Rough figures, taken from calculations and perturbed at random

A complex of C substituting for O and substitutional C on the O site at nearest-neighbour separation in monoclinic HfO2 was studied in approximate HSE06 (remark: a level of C_O–C_O may be missing), where its binding energy of the complex formed via C_O(-1) + C_O(+1) → C_O–C_O(0) equals 5.44 eV.